Predictions of a model fitted to DFT for real and hypothetical materials (not first-principles results).

ML-r2SCAN+rVV10 gives La2TiO5 (100) on a Sr2NI (0001) substrate (remark: this method failed a lab check) a work of separation of 0.36 J/m². ML-r2SCAN+rVV10 predicts that Ba2HfS4 (001) on a PdTe (10-10) substrate (remark: this method failed a lab check) has a work of separation of 0.48 J/m². ML-r2SCAN+rVV10 gives MoC (10-10) on a CuGaSe2 (110) substrate (remark: this method failed a lab check) a work of separation of 1.37 J/m². ML-r2SCAN+rVV10 predicts that RbO (001) on a SrS (100) substrate (remark: this method failed a lab check) has a work of separation of 0.15 J/m². ML-r2SCAN+rVV10 predicts that C2/c BeP2(11-1) on Pmn21 AgCd2GaS4(110) (remark: this method failed a lab check) has a work of separation of 0.79 J/m². ML-r2SCAN+rVV10 predicts that InGa3N4 (010) [wurtzite (11-20)] on a HoAuSn (110) substrate (remark: this method failed a lab check) has a work of separation of 1.90 J/m². ML-r2SCAN+rVV10 predicts that MnAs (10-10) on a GaAs (100) substrate (remark: this method failed a lab check) has a work of separation of 1.51 J/m². ML-r2SCAN+rVV10 gives ScSb (100) on a TaNi2 (001) substrate (remark: this method failed a lab check) a work of separation of 2.70 J/m². ML-r2SCAN+rVV10 predicts that Ag (111) on a Te2SO7 (010) substrate (remark: this method failed a lab check) has a work of separation of 0.24 J/m². ML-r2SCAN+rVV10 predicts that Pt (111) on a BaWO4 (112) substrate (remark: this method failed a lab check) has a work of separation of 0.81 J/m². ML-r2SCAN+rVV10 predicts that Pnma Nb2C(100) on R-3c Zr3O(0001) (remark: this method failed a lab check) has a work of separation of 4.21 J/m². ML-r2SCAN+rVV10 predicts that Ti3AlC (100) on a ZrC (100) substrate (remark: this method failed a lab check) has a work of separation of 3.46 J/m².